Estimates, from a fitted model

For each compound: ML-estimated melting temperature [K]; ML-estimated energy of formation [eV/atom]; ML-estimated average atomic volume [Å³]; ML-estimated volume modulus [GPa]
ZrAg2CaSe4, 1299 -1.14 23.8 50
MnTl2NiF12, 676 -2.07 13.66 31
Dy3Rb3AgRhS8, 1383 -1.63 25.3 47
ErH3, 1383 -0.62 9.24 90
Si2Pd, 1178 -0.33 15.36 140
TlW2O6, 1403 -1.97 14.11 110
Ag2ZnZrS4, 1289 -0.93 21.1 59
Nd3Sb, 1766 -0.72 30.4 48